In(101) on GeO2(0001) (quartz structure) by ML-r2SCAN+rVV10 (remark: this method failed a lab check) => ideal work of separation 0.31 J m-2
Pb7ZnCa7S15 in I41/amd by ML-DFT-r2SCAN => E_f -1.51 eV per atom
W3Ru14Pd6Cu2 in I41/amd by ML-DFT-r2SCAN => electron-phonon resistivity at 300 K 33.0 μΩ-cm
Ba2SnS3F2 in Pnma by ML-DFT-r2SCAN => effective hole mass 2.41 mₑ
AlGaN2 (10-10)–zirconium dodecaboride interface by ML-DFT-r2SCAN => interfacial energy σ 1.78 J m-2
MoSi2N4 in P63/mmc by ML-r2SCAN+rVV10 => estimated VBM–CBM gap 1.75 eV
In4Zn3Te9 in C2, Br incorporated on the Te sublattice (BrTe), in the growth that favours it most by ML-r2SCAN+rVV10 with HSE06 band edges (remark: further charges may be stable) => defect formation energy with EF halfway between the VBM and CBM 0.65 eV
IrOs on amorphous SiO2 by ML-DFT-r2SCAN (remark: a learned potential made the glass; this method failed a lab check) => EWF 4.69 eV
Ti3Si4Bi2 in C2/m by ML-DFT-r2SCAN => incompressibility 72 GPa
double-layer MnTe2 by ML-r2SCAN+rVV10 (remark: this method failed a lab check) => W_sep 0.384 J m-2
GeSe(0001) surface in R-3m by an ML model of the study of adsorption in HSE06+D4 (starting from r2SCAN's structures) => sulfur adsorption energy E_ads at the HSE06-D4 level 0.92 eV
amorphous aluminum silicon barium oxide (Al0.85Si0.11Ba0.04O1.535) by ML-r2SCAN+rVV10 (remark: a learned potential made the glass) => formation energy -3.20 eV per atom